These calculated values have been blurred a little, so none is exact

With approximate HSE06, we obtain for Li on Ga's site next to Sn on Ga's site in β-Ga2O3 a binding energy (positive if they attract) (Fermi level at the conduction band's bottom) of 0.94 eV.
With approximate HSE06, we obtain for the Mg_Al substitutional defect directly beside S at a site normally held by N in wurtzite AlN a complex binding energy for total charge 0 of 0.63 eV.
Calculations on a single P atom replacing Ge as a nearest neighbour of a vacant Ge site in germanium with approximate HSE06 yield a binding energy (positive if they attract) (P_Ge(+1) + v_Ge(-1) → P_Ge–v_Ge(0)) of 0.7 eV.
Calculations on the Sr_Hf-Zr_Hf complex in ferroelectric orthorhombic HfO2 with approximate HSE06 (remark: the host may rearrange around Sr_Hf–Zr_Hf(+1); the host may rearrange around Sr_Hf(+1)) yield a pair binding energy (Sr_Hf(+1) + Zr_Hf(0) → Sr_Hf–Zr_Hf(+1)) of -0.34 eV.